# Properties predicted by machine learning for real and hypothetical materials (not first-principles results)

ML-r²SCAN run on Zn3Ni3P2 [P-62m] finished: absorption cross section per unit volume of a small sphere in water from 400 to 700 nm = 15.1 μm²/μm³
ML-r2SCAN+rVV10 run on rhombohedral PdCoO2(01-12)/orthorhombic TiSi(001) interface finished: shortest film–substrate distance = 1.77 Å
ML-r²SCAN run on Th4Cr6B8Pd2C3 [P-1] finished: elastic constant C66 = 117.4 GPa
ML-r2SCAN+rVV10 run on RbCdI3 [I41/a] finished: vibrational Helmholtz free energy at 100 K = -2.6 meV per atom
ML-r²SCAN run on In2Mg4La3 [C2/m] finished: −Re(ε)/Im(ε) at a wavelength of 633 nm = 0.24
ML-HSE run on Mn3BeSi3SnN8 [Pna21] finished: estimated fundamental gap including spin–orbit effects = 2.93 eV
ML-r2SCAN+rVV10 run on Fe2TiS3 [I4mm] finished: hyperbolic bandwidth = 0.000 eV
ML-r²SCAN run on CuZn15VTe12C2S3 [P2] finished: estimated volume deformation potential of the minimum direct band gap = -0.33 eV
ML-HSE run on Ta4CoRhIn2Fe8O28 [P1] finished: estimated fundamental gap including spin–orbit effects = 2.40 eV
ML-r²SCAN run on Ni10SeP3 [P-3m1] finished: −Re(ε)/Im(ε) at a wavelength of 633 nm = 0.14
ML-r2SCAN+rVV10 run on amorphous Hf63Si22Y15 oxide (remark: a learned potential made the glass) finished: average cation coordination = 5.86
ML-r²SCAN run on GeGa3 [Pnma] finished: ε″ (interband, 5 eV) = 4.90
ML-r2SCAN+U run on BaZnS2O8 [P-1], at 300 K finished: lattice thermal conductivity at a crystallite size of 100 nm = 1.09 W/(m K)
ML-r²SCAN run on AmBi2O4Br [P4/mmm] finished: ρ·λ = 324 ×10⁻¹⁶ Ω m²
ML-r²SCAN run on RhNiBaGe2 [I-4m2] finished: cohesive energy with SOC = 4.50 eV atom⁻¹
ML-r2SCAN+rVV10 run on AuSmSi2 [P4/nmm] finished: ε″ (interband, 1.5 eV) = 21.3